Within ML-r²SCAN, LiSrCaCdPN4 in No. 4 is found to have a bulk modulus of 99 GPa.
WP2Te2 in No. 160 was studied in ML-r2SCAN+D4, where its bulk modulus equals 37 GPa.
CuWO2Cl4 in P-1 was studied in ML-r²SCAN, where its bulk modulus equals 17 GPa.
Within ML-r²SCAN, Ba3Mg3Sb2AsF3 in No. 221 is found to have a bulk modulus of 50 GPa.